Estimates, from a fitted model

For each compound: ML-estimated bulk modulus [GPa]; ML-estimated formation enthalpy [eV/atom]; ML-estimated atomic volume [Å³ per atom]
Si<sub>0.1</sub>B<sub>0.9</sub>P: 149 -0.47 12.70
Ni<sub>5</sub>O<sub>4</sub>: 182 -1.10 9.64
Co<sub>2</sub>NiGe: 200 -0.21 11.37
Ga<sub>2</sub>HgS<sub>1.2</sub>Se<sub>2.8</sub>: 42.1 -0.64 24.4
GaAl<sub>8</sub>Cr<sub>5</sub>: 115 -0.17 14.35
SbPO<sub>3</sub>: 24.2 -1.86 15.96
ScGdPb<sub>5</sub>: 54 -0.43 27.3
CsBeGaH6: 13.7 -0.18 14.82